The numbers that follow are not calculations or measurements: all are machine-learned estimates of what the specified method would give. Some random noise has been added.

The ML-predicted DFT (r2SCAN) value of the relaxed separation energy per unit area for RuAl (110) in contact with Sr-terminated SrHfO3 (101) across an interface containing B at 0.35 monolayer coverage (remark: not checked against measurements) is 2.02 J/m^2.
Modelling LiCl (001) coated with Cr (110), with Zr at 7.8 atoms per nm² at the boundary (remark: this method failed a lab check: a work of adhesion's change between two substrates) with ML-predicted r²SCAN+rVV10, one finds that the relaxed work of separation (impurity left on the energetically preferred surface) is about 0.8 J/m^2.
In the case of W (110) on polar orthorhombic hafnia-structured ZrO2 (110) with an amount of C equivalent to 2/3 ML between them (remark: not checked against measurements), the relaxed work of separation (impurity left on the energetically preferred surface) from ML-predicted DFT (r2SCAN) is 0.7 J/m^2.
The ML-predicted hybrid DFT (HSE06) prediction for the binding energy (positive if they attract) (between neutral defects) of the complex formed by Fe at an interstitial site and a substitutional Cl impurity at the O site (Fe_i–Cl_O) in cubic scandium oxide is -0.8 eV.
Using ML-predicted hybrid DFT (HSE06), we find that the binding energy (drop in energy from two distant neutral defects to one neutral pair) for an added Pd atom on top of the layer next to the Br-on-S substitution in monolayer WS2 is 1.65 eV.
